Machine-learning estimates, not calculations

compound  symmetry  system  theory  remark  result
zinc-blende AlAs  F-43m  C on As's site next to Cl on As's site  ML-hybrid DFT (HSE06)  shallow levels aren't counted  trap level E$_t$ − E$_v$ (0/−) 1.72 eV
3C-SiC  F-43m  As on Si's site next to In on C's site  ML-hybrid DFT (HSE06)  shallow levels aren't counted  trap level E$_t$ − E$_v$ (2+/+) 0.41 eV
rutile tin(IV) oxide  -  antimony-for-tin substitution neighboring a calcium-for-tin substitution  estimated hybrid DFT (HSE06)  shallow levels aren't counted  trap level E$_t$ − E$_v$ (+/0) 0.49 eV
zinc-blende GaAs  F-43m  Si on As's site next to interstitial Fe  ML-hybrid DFT (HSE06)  shallow levels aren't counted  trap level E$_t$ − E$_v$ (0/−) 1.14 eV
2H-moly disulfide  P6$_3$/mmc, #194  fluorine-for-sulfur substitution neighboring a calcium-for-molybdenum substitution  surrogate hybrid DFT (HSE06)  shallow levels aren't counted  trap level E$_t$ − E$_v$ (0/−) 0.26 eV
hafnium(IV) oxide  Pca2$_1$, #29  interstitial fluorine neighboring a lutetium-for-hafnium substitution  ML-hybrid DFT (HSE06)  shallow levels aren't counted  trap level E$_t$ − E$_v$ (+/0) 0.7 eV
indium gallium zinc oxide  P2/m, #10  interstitial fluorine neighboring a scandium-for-gallium substitution, ordered alloy  ML-predicted hybrid DFT (HSE06)  shallow levels aren't counted  trap level E$_t$ − E$_v$ (2+/+) 0.02 eV
wurtzite GaN  P63mc  Mn on Ga's site next to P on N's site  surrogate hybrid DFT (HSE06)  shallow levels aren't counted  trap level E$_t$ − E$_v$ (+/0) 1.03 eV
α-aluminum(III) oxide  -  silicon-for-aluminum substitution neighboring a silver-for-aluminum substitution  estimated hybrid DFT (HSE06)  shallow levels aren't counted  trap level E$_t$ − E$_v$ (0/−) 1.82 eV
wurtzite zinc monoxide  -  arsenic-for-oxygen substitution neighboring an arsenic-for-oxygen substitution  estimated hybrid DFT (HSE06)  shallow levels aren't counted  trap level E$_t$ − E$_v$ (+/0) 1.27 eV
rutile germanium(IV) oxide  -  nitrogen-for-oxygen substitution neighboring a magnesium-for-germanium substitution  estimated hybrid DFT (HSE06)  shallow levels aren't counted  trap level E$_t$ − E$_v$ (2−/3−) 3.53 eV
cubic diamond (carbon)  -  interstitial fluorine neighboring a substitutional magnesium dopant  ML-hybrid DFT (HSE06)  shallow levels aren't counted  trap level E$_t$ − E$_v$ (+/0) 0.22 eV
h-boron nitride  -  interstitial fluorine neighboring interstitial chlorine  ML-predicted hybrid DFT (HSE06)  shallow levels aren't counted  trap level E$_t$ − E$_v$ (2+/+) 0.05 eV
A-lanthanum sesquioxide  -  interstitial hydrogen neighboring a chlorine-for-oxygen substitution  ML-hybrid DFT (HSE06)  shallow levels aren't counted  trap level E$_t$ − E$_v$ (4+/2+) 0.37 eV
gallium(III) antimonide-I  -  tellurium-for-antimony substitution neighboring a silver-for-gallium substitution  surrogate hybrid DFT (HSE06)  shallow levels aren't counted  trap level E$_t$ − E$_v$ (0/−) 0.11 eV
c-diindium trioxide  -  germanium-for-indium substitution neighboring an iron-for-indium substitution  surrogate hybrid DFT (HSE06)  shallow levels aren't counted  trap level E$_t$ − E$_v$ (2+/+) 0.29 eV
monoclinic ZrO2  P21/c  Ba on Zr's site next to interstitial H  estimated hybrid DFT (HSE06)  shallow levels aren't counted  trap level E$_t$ − E$_v$ (+/−) 1.44 eV
w-aluminium nitride  -  interstitial carbon neighboring a selenium-for-nitrogen substitution  ML-estimated hybrid DFT (HSE06)  shallow levels aren't counted  trap level E$_t$ − E$_v$ (0/−) 3.23 eV
beta-gallium sesquioxide  C2/m, #12  lanthanum-for-gallium substitution neighboring a carbon-for-oxygen substitution  surrogate hybrid DFT (HSE06)  shallow levels aren't counted  trap level E$_t$ − E$_v$ (3+/2+) 2.19 eV
ordered Hf$_{0.5}$Zr$_{0.5}$O$_2$  Pc, #7  interstitial potassium neighboring a strontium-for-hafnium substitution, ordered alloy  ML-estimated hybrid DFT (HSE06)  shallow levels aren't counted  trap level E$_t$ − E$_v$ (2+/+) 0.55 eV
hafnon (hafnium(IV) silicate)  -  zinc-for-silicon substitution neighboring a chlorine-for-oxygen substitution  ML-hybrid DFT (HSE06)  shallow levels aren't counted  trap level E$_t$ − E$_v$ (−/3−) 6.91 eV
cubic yttrium sesquioxide  -  zirconium-for-yttrium substitution neighboring a tantalum-for-yttrium substitution  ML-estimated hybrid DFT (HSE06)  shallow levels aren't counted  trap level E$_t$ − E$_v$ (3+/2+) 4.22 eV
red copper oxide  Pn-3m, #224  phosphorus-for-oxygen substitution neighboring a phosphorus-for-copper substitution  ML-estimated hybrid DFT (HSE06)  shallow levels aren't counted  trap level E$_t$ − E$_v$ (+/0) 1.46 eV
α-quartz silicon(IV) oxide  P3$_2$21, #154  interstitial sodium neighboring interstitial sodium  surrogate hybrid DFT (HSE06)  shallow levels aren't counted  trap level E$_t$ − E$_v$ (2+/0) 5.13 eV